Surrogate-model predictions

Within surrogate r2SCAN+rVV10, the AuZn(111) (Pm-3m)/CuS(0001) (P6_3/mmc) interface is found to have a W_sep of 1.52 J/m².

Within surrogate r2SCAN+rVV10, the Ga2O3(100) (C2/m)/KBr(110) (Fm-3m) interface is found to have a W_sep of 0.34 J/m².

Fm-3m Rh(111) on P63/mmc Ta2AlC(0001) was studied in surrogate r2SCAN+rVV10, where its W_sep equals 6.38 J/m².

Within surrogate r2SCAN+rVV10, the RhSi(110) (P2_13)/BaS(100) (Fm-3m) interface (remark: this method failed a lab check: work of separation) is found to have a W_sep of 0.91 J/m².

the AuZn(100) (Pm-3m)/Os(0001) (P6_3/mmc) interface was studied in surrogate r2SCAN+rVV10, where its W_sep equals 3.66 J/m².

Within surrogate r2SCAN+rVV10, the YNi2(111) (Fd-3m)/CdSe(0001)A (P6_3mc) interface (remark: this method failed a lab check: work of separation) is found to have a W_sep of 2.44 J/m².

the Hf3Ge2(100) (P4/mbm)/RbAu(100) (Pm-3m) interface was studied in surrogate r2SCAN+rVV10 (remark: this method failed a lab check: work of separation), where its W_sep equals 1.51 J/m².

Pnma Fe3C(010) on P63/mmc SrAgP(0001) was studied in surrogate r2SCAN+rVV10 (remark: this method failed a lab check: work of separation), where its W_sep equals 2.21 J/m².

Cmcm FeAl6(001) on I4/mcm Cr5B3(112) was studied in surrogate r2SCAN+rVV10, where its W_sep equals 4.35 J/m².

Within surrogate r2SCAN+rVV10, Pm-3m BaSnO3(110) on Pnma SrZrO3(001) is found to have a W_sep of 3.26 J/m².

Within surrogate r2SCAN+rVV10, the CrO2(110) (P4_2/mnm)/Ba2CaWO6(001) (I4/m) interface (remark: this method failed a lab check: work of separation) is found to have a W_sep of 1.78 J/m².

Fm-3m TaC(100) on F-43m BP(100) was studied in surrogate r2SCAN+rVV10 (remark: this method failed a lab check: work of separation), where its W_sep equals 3.07 J/m².

the Y2C3(100) (I-43d)/GeTe(100) (Fm-3m) interface was studied in surrogate r2SCAN+rVV10 (remark: this method failed a lab check: work of separation), where its W_sep equals 1.58 J/m².

Within surrogate r2SCAN+rVV10, the NbP(101) (I4_1md)/Mo(100) (Im-3m) interface is found to have a W_sep of 4.73 J/m².

the Fe(110) (Im-3m)/MgO(100) (Fm-3m) interface was studied in surrogate r2SCAN+rVV10 (remark: this method failed a lab check: work of separation), where its W_sep equals 0.86 J/m².

Within surrogate r2SCAN+rVV10, the PtCoO2(01-12) (R-3m)/CsICl2(01-12) (R-3m) interface (remark: this method failed a lab check: work of separation) is found to have a W_sep of 0.7 J/m².

the Nb3Au(110) (Pm-3n)/Zn2PN3(100) (Cmc2_1) interface was studied in surrogate r2SCAN+rVV10 (remark: this method failed a lab check: work of separation), where its W_sep equals 2.89 J/m².

the Ir4Si5(001) (P2_1/m)/Th(111) (Fm-3m) interface was studied in surrogate r2SCAN+rVV10, where its W_sep equals 3.75 J/m².

Within surrogate r2SCAN+rVV10, the Ni2B(110) (I4/mcm)/ScTe(10-10) (P6_3/mmc) interface is found to have a W_sep of 2.18 J/m².

the YP(100) (Fm-3m)/InGaAs2(100) (P-4m2) [zincblende (110)] interface was studied in surrogate r2SCAN+rVV10 (remark: this method failed a lab check: work of separation), where its W_sep equals 0.95 J/m².

the Mo3Al2C(100) (P4_132)/AlF3(01-12) (R-3c) interface was studied in surrogate r2SCAN+rVV10 (remark: this method failed a lab check: work of separation), where its W_sep equals 1.03 J/m².

the ThNi2(0001) (P6/mmm)/NbB(111) (Cmcm) interface was studied in surrogate r2SCAN+rVV10, where its W_sep equals 4.75 J/m².

P63/mmc ZrNi3(0001) on Im-3m Na(110) was studied in surrogate r2SCAN+rVV10, where its W_sep equals 1.46 J/m².

Within surrogate r2SCAN+rVV10, the TiAl(001) (P4/mmm)/BiOF(001) (P4/nmm) interface (remark: this method failed a lab check: work of separation) is found to have a W_sep of 2.46 J/m².